ordered TiZnAs0.5P0.5Au in C2/m
functional: ML-r²SCAN
interband imaginary permittivity ε″ at 1.5 eV: 22